Surrogate-model predictions

Formula  Space group  Case  Method  Remark  Result
MgO  -  defect pair of F in an interstitial position and a substitutional Ca impurity at the Mg site  ML-estimated hybrid DFT (HSE06)  shallow levels aren't counted  (0/+) level relative to the valence band maximum 0.75 eV
zinc-blende CdTe  F-43m  P on Te's site next to Si on Cd's site  ML-hybrid DFT (HSE06)  -  E_bind for neutral pair from neutral constituents (positive means attraction) 2.04 eV
ZnO  -  defect pair of Cr in an interstitial position and a substitutional In impurity at the Zn site  estimated hybrid DFT (HSE06)  shallow levels aren't counted  (+/2+) level relative to the valence band maximum 1.73 eV
α-quartz SiO2  P3221  Ag on Si's site next to S on O's site  ML-hybrid DFT (HSE06)  -  E_bind for (Ag_{Si}-S_{O})⁺ formed from Ag_{Si}⁰ + S_{O}⁺ (positive means attraction) 5.34 eV
GaN  -  defect pair of Cl in an interstitial position and a substitutional As impurity at the N site  estimated hybrid DFT (HSE06)  shallow levels aren't counted  donor ionization energy (0/+) 0.76 eV
BN  F-43m, no. 216  defect pair of a substitutional W impurity at the B site and a substitutional Si impurity at the B site  ML-estimated hybrid DFT (HSE06)  shallow levels aren't counted  (2+/3+) level's depth below the conduction band minimum 4.03 eV
zinc-blende GaAs  F-43m  Sc on Ga's site next to W on Ga's site  surrogate hybrid DFT (HSE06)  shallow levels aren't counted  (2+/3+) level relative to the valence band maximum 0.16 eV
TiO2  I41/amd  vanadium migration by the interstitial mechanism, anatase, charge +3  surrogate hybrid DFT (HSE06)  -  migration barrier 1.3 eV
4H-SiC  -  diffusion of the Ta_{Si}-V_{Si} complex, charge state 0  ML-estimated hybrid DFT (HSE06)  -  migration barrier 5.41 eV
corundum Al2O3  -  Cu diffusing interstitially, charge state 0  estimated DFT (r2SCAN)  -  migration barrier 1.45 eV
HfZrO4  Pc, no. 7  defect pair of a substitutional Ti impurity at the Hf site and a substitutional Ta impurity at the Zr site, compositionally ordered alloy  surrogate hybrid DFT (HSE06)  -  E_bind for (Ta_{Zr}-Ti_{Hf})⁺ formed from Ta_{Zr}⁺ + Ti_{Hf}⁰ (positive means attraction) 0.14 eV
monoclinic HfO2  P21/c, no. 14  defect pair of a substitutional Sn impurity at the Hf site and a substitutional Be impurity at the Hf site  ML-estimated hybrid DFT (HSE06)  shallow levels aren't counted  (+/2+) level relative to the valence band maximum 0.24 eV